Predictions of a model fitted to DFT for materials that may not exist

| Compound | Space group | Functional | Formation energy [eV atom⁻¹] |
|---|---|---|---|
| Sn<sub>3</sub>Zn<sub>6</sub>La<sub>2</sub> | #189 | ML-r²SCAN | -0.42 |
| Au<sub>2</sub>Rh<sub>3</sub>Ga<sub>24</sub>Zn<sub>4</sub> | #12 | ML-r²SCAN | -0.16 |
| ZrHSCl | P212121 | ML-r²SCAN+rVV10 | -1.56 |
| Fe<sub>5</sub>As<sub>2</sub>Au<sub>5</sub> | #224 | ML-r²SCAN | 0.09 |